Values estimated by a neural network for possibly hypothetical materials (not first-principles results)

[ML-r2SCAN] Ru(Se) alloy at 600 K: free energy change per solute atom on segregation from the bulk to grain boundaries = -1.23 eV
[ML-r2SCAN] SiGe7N16 (Cmc21) (remark: without LO-TO splitting): highest-frequency Γ mode without LO–TO splitting = 1292 cm⁻¹
[ML-r2SCAN+rVV10] amorphous Sn66Ge22In8Zn4 oxide (remark: a learned potential made the glass): ΔE_form = -1.71 eV/atom
[ML-r2SCAN] BaIn2P2 (P2/m): isotropic average of the lattice thermal conductivity tensor at 300 K without isotopic disorder (phonon Boltzmann equation, r2SCAN meta-GGA) = 3.9 W/mK
[ML-r2SCAN] crystalline Re3Nb gate electrode on amorphous Al2O3, interfacial oxygen 7 nm⁻² (remark: a learned potential made the glass): unrelaxed W_sep = 1.98 J m-2
[ML-r2SCAN+U and HSE06] B7ClCo3O13 (R3c): ε_inf = 3.16
[ML-r2SCAN] glassy Ti68B14Te18 (remark: a learned potential made the glass): ρ = 5.08 g/cm³
[ML-r2SCAN] Ge2IrRhSr (I-4m2): bulk modulus K = 94 GPa
[ML-r2SCAN] AgAu7 (Fm-3m): Drude plasma energy ħΩ_p = 8.40 eV
[ML-r2SCAN+U on a learned potential's paths] nickel orthovanadate (Ni3V2O8) (R-3m), interstitial oxygen (O_i) diffusion, ion charge: -2, path: the easiest: activation barrier for hopping = 0.84 eV
[ML-HSE06 with spin-orbit coupling where it matters, over all directions] Ni2CdO3 (P-3m1): electron effective mass = 0.30 m_0
[ML-r2SCAN] Al5Co3Cu5Fe2Rh5 (P3m1): ΔHf = -0.40 eV/atom
[ML-r2SCAN] La4S12Ti3(0001) surface (R-3), from the bulk band edges: E_vac − E_VBM = 5.46 eV
[ML-r2SCAN+rVV10 with HSE06 band edges] Tl(0001) on top of TeO2(101): electron Schottky barrier = 1.29 eV
[ML-r2SCAN+rVV10] C6H9NTe5S (P21): electron effective mass = 1.06 m_0
[ML-r2SCAN+rVV10] IrO2(110) contact to monolayer InSe: unrelaxed work of adhesion = 0.65 J m-2
[ML-r2SCAN] C5GaLa5Zn4 (Cmme): shear modulus = 32.7 GPa
[ML-r2SCAN] NiAs2–Si(111) interface, with segregated Ga: areal energy density of the interface = 0.63 J m-2
[ML-r2SCAN] largely disordered Hf3Cr gate electrode on amorphous Al2O3 (remark: a learned potential made the glass): unrelaxed W_sep = 4.22 J m-2
[ML-r2SCAN] Na2Sr3Si3O10 (C2/c), at 300 K: monoisotopic lattice thermal conductivity = 1.81 W/mK
[ML-r2SCAN+rVV10] CeK2Se3 (C2/m): valence-band hole effective mass = 4.2 m_0
[ML-r2SCAN] Mg6Rh5Zn (Immm): predicted E_gap = 0.00 eV
[an ML model of a dielectric-dependent hybrid + spin-orbit coupling] AgNb0.75Sb0.25O3/CaHfO3 interface, pseudomorphic on SrTiO3(001) (remark: this method failed a lab check): Ev(AgNb0.75Sb0.25O3) - Ev(CaHfO3) = 0.98 eV
[ML-RPBE] AgPdSe4(001) surface (P2/m): E_ads(H) from RPBE = 0.23 eV